Rough figures, taken from calculations and perturbed at random

| Formula | Space group | System | Method | Transition level below conduction band (+1/0) [eV] |
|---|---|---|---|---|
| α-Al2O3 | R-3c | C on O's site next to N on O's site | approximate HSE06 | 4.32 |